Estimates for ideal, clean interfaces

{"compound": "P2₁3 rhodium silicide (110)/P6₃/mmc Ti₂AlC(0001) junction", "method": "ML-predicted r2SCAN+rVV10", "work of interfacial separation [J/m²]": 4.23}
{"compound": "Pnma palladium monosilicide (011)/F4̄3m aluminum phosphide (100) junction", "method": "ML-predicted r2SCAN+rVV10", "remark": "this method failed a lab check: work of separation", "work of interfacial separation [J/m²]": 1.87}
{"compound": "P6₃/mmc ruthenium(0001)/Pm3̄m TaIr₃(100) junction", "method": "ML-predicted r2SCAN+rVV10", "work of interfacial separation [J/m²]": 5.89}
{"compound": "Pbcn ditungsten carbide (010)/Pnma gadolinium aluminate (110) junction", "method": "ML-predicted r2SCAN+rVV10", "remark": "this method failed a lab check: work of separation", "work of interfacial separation [J/m²]": 2.6}
{"compound": "Im3̄m niobium(110)/Fddd RuAl₂(001) junction", "method": "ML-predicted r2SCAN+rVV10", "remark": "this method failed a lab check: work of separation", "work of interfacial separation [J/m²]": 3.93}
{"compound": "P6/mmm YCu₅(0001)/Im3̄m cesium(111) junction", "method": "ML-predicted r2SCAN+rVV10", "work of interfacial separation [J/m²]": 0.84}
{"compound": "Fm3̄m protactinium nitride (111)/Cmcm CaAg(001) junction", "method": "ML-predicted r2SCAN+rVV10", "work of interfacial separation [J/m²]": 1.92}
{"compound": "P4₂/mnm titanium dioxide (101)/I4̄2m Cu₂ZnSiTe₄(110) junction", "method": "ML-predicted r2SCAN+rVV10", "work of interfacial separation [J/m²]": 0.52}
{"compound": "I4₁/amd dimolybdenum nitride (100)/Cmcm potassium cuprate(III) (010) junction", "method": "ML-predicted r2SCAN+rVV10", "remark": "this method failed a lab check: work of separation", "work of interfacial separation [J/m²]": 0.33}
{"compound": "P21/c MoO2(10-1) on Pm-3m Na3OCl(110)", "method": "ML-predicted r2SCAN+rVV10", "remark": "this method failed a lab check: work of separation", "work of interfacial separation [J/m²]": 0.67}
{"compound": "C2/m TaAs2(10-1) on Pmmn Cu3Al(100)", "method": "ML-predicted r2SCAN+rVV10", "work of interfacial separation [J/m²]": 1.82}
{"compound": "P6₃/mmc SrCuAs(112̄0)/Fm3̄m lead fluoride (111) junction", "method": "ML-predicted r2SCAN+rVV10", "work of interfacial separation [J/m²]": 0.97}
{"compound": "Im3̄m tantalum(100)/Fm3̄m scandium monosulfide (100) junction", "method": "ML-predicted r2SCAN+rVV10", "work of interfacial separation [J/m²]": 2.09}
{"compound": "Fm3̄m neodymium monoselenide (100)/I4₁/amd tantalum borate (110) junction", "method": "ML-predicted r2SCAN+rVV10", "remark": "this method failed a lab check: work of separation", "work of interfacial separation [J/m²]": 1.24}
{"compound": "Fd3̄m ScNi₂(100)/F4̄3m zinc sulfide (100) junction", "method": "ML-predicted r2SCAN+rVV10", "remark": "this method failed a lab check: work of separation", "work of interfacial separation [J/m²]": 2.12}
{"compound": "P4/mmm FeNi(101) on I4/mmm In(101)", "method": "ML-predicted r2SCAN+rVV10", "work of interfacial separation [J/m²]": 2.4}